Approximate values: calculated results with some random noise added.

The approximate DFT-r2SCAN value of the strongest segregation energy for Fe-doped Ta at 650 K is -0.9 eV.
Result for C2/c SrGeO3(10-1) on Fd-3m C(111), approximate r2SCAN+rVV10 with HSE06 band edges level, conduction-band offset (SrGeO₃ minus C): about -2.00 eV.
Approximate r2SCAN+rVV10 with HSE06 band edges | the Ag(111)–monolayer ZrS₃ interface (remark: this method failed a lab check: a barrier's change between two contacts, against spectra) | barrier height ΦBp | about 2.2 eV
Turning to substitutional Ge on the Al, Ga or In site at the In₀.₅Al₀.₅As/In₀.₅Ga₀.₅As(001) heterointerface (0.72×10¹⁴ per cm²), the approximate DFT-r2SCAN ΔE_seg (In₀.₅Ga₀.₅As bulk → interface) amounts to about 0.08 eV.
Based on approximate DFT-r2SCAN, the migration barrier for 3D diffusion for vacancy-mediated gallium diffusion on the ruthenium sublattice in hcp Ru (P6₃/mmc, No. 194) is estimated at about 2.22 eV.
